Estimated by a model fitted to DFT

compound	symmetry	case	theory	result
α-quartz SiO2	-	As replacing an O atom paired with P in place of one Si atom	ML-HSE06	defect-pair binding energy for As_O(-1) + P_Si(+1) → As_O–P_Si(0) 2.46 eV
monoclinic HfO2	P21/c	copper replacing a hafnium atom next to a silicon atom occupying a hafnium site	ML-estimated HSE06	fixed-charge binding energy (q = -1) 1.05 eV
4H-silicon carbide	-	complex formed by substitutional Al on the C site and substitutional vanadium on the Si site	ML-HSE06	E_b ((Al_C–vanadium_Si)^+ formed from Al_C^0 + vanadium_Si^+, positive means attraction) 1.14 eV
wurtzite AlN	P63mc	C at a site normally held by N with a single N interstitial as its nearest neighbour	estimated HSE06	binding energy associated with C_N(-1) + N_i(-1) → C_N–N_i(-2) -0.17 eV
θ-Al2O3	-	complex of Zr substituting for Al and substitutional Nb on the Al site at nearest-neighbour separation	surrogate HSE06	energy gain upon Nb_Al(-1) + Zr_Al(-1) → Nb_Al–Zr_Al(-2) 0.83 eV
monoclinic ZrO2	-	diffusing Cr interstitials [+2]	ML-HSE06	migration barrier 2.67 eV
silicon	-	Cl interstitial next to a H_i interstitial	estimated HSE06	binding energy at E_F = the conduction band's bottom 1.65 eV
wurtzite BeO	-	substitutional Fe on the Be site and the Zr-on-Be substitution side by side	ML-estimated HSE06	pair binding energy (Fe_Be(0) + Zr_Be(+1) → Fe_Be–Zr_Be(+1)) 0.86 eV
zinc-blende GaAs	F-43m	1NN complex of the Cr interstitial with Si occupying one As site	ML-HSE06	charge-neutral pair binding energy 1.57 eV
anatase TiO2	-	substitutional boron on the titanium sublattice paired with indium on the titanium site	estimated HSE06	neutral-state association energy 0.96 eV
bixbyite Sc2O3	-	Cl substituting for O and S occupying one O site on neighbouring sites	surrogate HSE06	complex binding energy, Cl_O(+1) + S_O(0) → Cl_O–S_O(+1) 0.32 eV
BN	P63/mmc	Cr migration by the interstitial mechanism, hexagonal, charge +3	estimated r2SCAN	activation energy for migration 0.97 eV